# Properties predicted by machine learning for possibly hypothetical materials

Within ML-r2SCAN, orthorhombic strontium copper germanide Sr3CuGe3 (Cmcm, orthorhombic) is found to have an imaginary part of the interband dielectric function at 3 eV of 10.9. Within ML-r2SCAN, triclinic Ca-Y-Pd compound CaY2Pd (P-1, triclinic) is found to have a bulk modulus −V(∂P/∂V) of 40 GPa.